Properties predicted by machine learning (not calculations).

- niobium (110)/zinc tungstate (010) interface: ML-r2SCAN+rVV10 (remark: this method failed a lab check) contact angle 97 degrees
- BaAgO2 (Cmme, No. 67): ML-r²SCAN absorption of a small sphere in water (700 to 1350 nm) 10.8 μm²/μm³
- Ag2BeSnS4 (I-42m, No. 121), at a temperature of 300 K: ML-r2SCAN+rVV10 lattice thermal conductivity (c) 0.84 W/(m K)
- Rb8TlAg3H3F9 (P21/m, No. 11): ML-r²SCAN distance to the next conduction band 0.17 eV
- TaCrMo3 (Cmcm, No. 63): ML-r²SCAN plasmonic quality −ε1/ε2 at 633 nm 0.05
- AgAl(SeO4)2 (C2/m, No. 12): ML-r2SCAN shifted to the HSE06 gap refractive index at 589 nm 1.78
- Fm-3m LuS(100) on Pm-3m MgAg(100): ML-r2SCAN+rVV10 contact potential -1.71 eV
- Ti5NbRh4 (P4/mmm, No. 123): ML-r²SCAN interband ε2 (1 eV) 41.3
- Mg2SrO3 (Cmc21, No. 36): ML-r2SCAN + SOC valence spin splitting 0.00 meV
- C14H11Rh3O2 (P-1, No. 2): ML-r2SCAN + SOC valence spin splitting 0.00 meV
- TlBi3O4F2 (Amm2, No. 38): ML-r2SCAN+rVV10 distance to the next conduction band 0.95 eV
- ZrLuPt6Ag2P2 (P6/mmm, No. 191): ML-r²SCAN net magnetic moment 0.000 μB per atom
- CaNiOSe (Pnma, No. 62): ML-r²SCAN log moment slope with log volume 0.26
- Na2UGeO6 (P42/m, No. 84), at a temperature of 300 K: ML-r²SCAN four phonon percent of heat carrying phonons scattering 22.0
- Ag4CON2 (I4/mmm, No. 139): ML-r²SCAN transverse sound speed 1.69 km/s
- lanthanum fluorosulfide (P4/nmm, No. 129), point defect Br(S), in the growth regime where the defect forms most readily: ML-r2SCAN with HSE06 band edges (remark: further charges may be stable) formation energy with Fermi level at valence band top (charge 0) 0.01 eV
- YPtGe3 (I4mm, No. 107): ML-r²SCAN reflectance (dip in reflectance) 56.9 %
- Ba4AgGa3 (Pmm2, No. 25): ML-r²SCAN longitudinal sound speed 2.60 km/s
- magnesium antimonide (0001) (P-3m1) grown on silica (10-10) (P3221): ML-r2SCAN+rVV10 shortest distance across 1.89 Å
- Cr3V2B2 (Cmmm, No. 65): ML-r²SCAN universal anisotropy index 0.146
- La2PdSn6 (Cmmm, No. 65): ML-r²SCAN reflectance (450 nm) 53.7 %
- CdZnTe2 (P-4m2, No. 115), point defect Rh(Zn): ML-HSE06 (remark: further charges may be stable) transition level below conduction band (0/-1) 0.63 eV
- Ir3Cu2 (R-3m): ML-r²SCAN plasmonic quality −ε1/ε2 at 633 nm 0.65
- FeRhIrO6 (P-31c, No. 163): ML-r2SCAN+U Debye temperature 500 K